Learned estimates of DFT results for known or invented materials (not calculations):

We ran ML-r2SCAN on a crystalline Ru3Ba electrode on alumina, with 7 interfacial O atoms per nm² (remark: a learned potential made the glass) and found that its unrelaxed work of separation is 2.07 J m-2. When FeMg on amorphous ZrO2 is calculated with ML-r2SCAN (remark: a learned potential made the glass), the unrelaxed work of separation is 1.96 J m-2. When a crystalline W3ZrC4 electrode on alumina is calculated with ML-r2SCAN (remark: a learned potential made the glass), the unrelaxed work of separation is 1.31 J m-2. We ran ML-r2SCAN on an iridium trisilicide electrode on hafnium oxide (remark: a learned potential made the glass) and found that its unrelaxed work of separation is 2.16 J m-2. When a BeHf electrode on hafnium silicate is calculated with ML-r2SCAN (remark: a learned potential made the glass), the unrelaxed work of separation is 2.93 J m-2. When a La3Ag electrode on zirconia is calculated with ML-r2SCAN (remark: a learned potential made the glass), the unrelaxed work of separation is 3.73 J m-2. We ran ML-r2SCAN on a crystalline Ru3Nb electrode on alumina (remark: a learned potential made the glass) and found that its unrelaxed work of separation is 2.31 J m-2. We ran ML-r2SCAN on an Ir3Ni electrode on alumina (remark: a learned potential made the glass) and found that its unrelaxed work of separation is 1.50 J m-2. We ran ML-r2SCAN on a Ba3Ta electrode on zirconia (remark: a learned potential made the glass) and found that its unrelaxed work of separation is 2.97 J m-2. When PdPb on amorphous HfO2 is calculated with ML-r2SCAN (remark: a learned potential made the glass), the unrelaxed work of separation is 0.20 J m-2. We ran ML-r2SCAN on a crystalline tantalum carbide electrode on hafnium silicate, with 7 interfacial O atoms per nm² (remark: a learned potential made the glass) and found that its unrelaxed work of separation is 1.36 J m-2. When Be3Zr on amorphous Al2O3 is calculated with ML-r2SCAN (remark: a learned potential made the glass), the unrelaxed work of separation is 2.98 J m-2.